Estimated by a model fitted to DFT

estimated HSE06 gives La on Hf's site next to P on Hf's site in monoclinic HfO2 in P21/c a binding energy associated with La_Hf(-1) + P_Hf(+1) → La_Hf–P_Hf(0) of 0.92 eV.